These calculated values have been blurred a little, so none is exact

Compound & Case & Theory & Remark & Result \\
\hline
baddeleyite-type HfO2 & substitutional S on the O sublattice paired with a H atom at an interstitial site & approximate HSE06 & a level of S_O–H_i may be missing & binding energy for S_O(+2) + H_i(+1) → S_O–H_i(+3) 0 eV \\
α-Al2O3 & C on O's site next to interstitial Cu & approximate HSE06 & the host may rearrange around C_O–Cu_i(+3); a level of C_O–Cu_i may be missing & position of the +3/+1 level above the VBM 2.53 eV \\